These notes report only estimates from a machine-learned model of what the named methods would give, not calculations or measurements. Some random noise has been added.

Surrogate HSE06 predicts the defect-defect binding energy for Ta substituting for Si directly beside an extra Na atom between lattice sites in SiGe (remark: all defects neutral) to be 0.6 eV.
For the relaxed separation work for Bi(0001) on LaScO3(010) (orthorhombic perovskite structure) with F at 2.3 atoms per nm² between them (remark: not checked against measurements), the surrogate r2SCAN value is 0.5 J/m2.
Here the relaxed separation work for Rh(111) deposited over an amount of C equivalent to 0.87 ML on rutile-type IrO2(101) (remark: this method has passed no lab check, and failed one on pairs that react) is given by surrogate r2SCAN+rVV10 as about 2.9 J/m2.
Entry for Mg at a site normally held by Si in the interfacial region of OsO2 (relaxed from COD 9007542)/SiGe(001) (remark: an idealized interface): surrogate r2SCAN bulk-to-interface segregation energy = -3.4 eV.
Surrogate HSE06 predicts the defect-defect binding energy for the Zr_Si substitutional defect and Fe substituting for Ge side by side in SiGe (remark: all defects neutral) to be 1.70 eV.
Here the interface segregation energy for interstitial Au in the interfacial region of Yb3Ge5/Si(111) (remark: an idealized interface) is given by surrogate r2SCAN as -1.8 eV.
The surrogate HSE06 value of the complex binding energy (sum of the two neutral formation energies minus that of the neutral pair) for the Nb_i defect next to an interstitial W atom in SnO is 0.5 eV.
Surrogate HSE06 predicts the binding energy (neutral pair relative to its separate neutral parts, positive if bound) for a defect pair in Ge with Mn at an interstitial site next to an interstitial Ni atom to be about 1.5 eV.
Result for a single vanadium interstitial at the interface of Si(001) with an overlayer of amorphous Y0.8Al0.2O1.5 (remark: an idealized interface; a learned potential made the glass), surrogate r2SCAN level, minimum segregation energy (interface minus semiconductor interior, at the most favourable site): -0.26 eV.
This section concerns an interstitial W atom and one Mg atom in place of a host Ge atom side by side in germanium (remark: all defects neutral), whose binding energy in surrogate HSE06 is 2.3 eV.
At the surrogate HSE06 level, the neutral-pair binding energy for one W atom in place of a host Ti atom and one Re atom in place of a host Sr atom in adjacent positions in the tetragonal SrTiO3 lattice is 2.26 eV.
The table lists the surrogate HSE06 pairwise binding energy for Au at an interstitial site and one Au atom in an interstitial position in adjacent positions in the BN (P63/mmc) lattice (remark: all defects neutral) as 1.2 eV.
Surrogate HSE06 puts the pairwise binding energy for an extra Zr atom between lattice sites immediately neighbouring Zn on the Be sublattice in wurtzite BeO (remark: all defects neutral) at 1.4 eV.
The neutral complex binding energy that surrogate HSE06 assigns to the Mo interstitial in the first coordination shell of one O atom in place of a host Ge atom in germanium is 2.4 eV.
According to surrogate HSE06, the pair binding energy (neutral charge states, negative if unbound) for the nearest-neighbour pair of Bi at a site normally held by Zn and a vacancy on the Zn sublattice in ZnSe equals about 2.9 eV.
The surrogate HSE06 data give the total neutral-cluster binding energy for a single Zn2In2V defect in germanium as about 3.8 eV.
What does surrogate r2SCAN give for the film-substrate work of separation (including relaxation, with the impurity remaining on the surface where it is more stable) of Fe(110) on WO3(001) (monoclinic tungsten trioxide structure) with N at 3.7 atoms per nm² trapped beneath the film (remark: not checked against measurements)? 1.61 J/m².
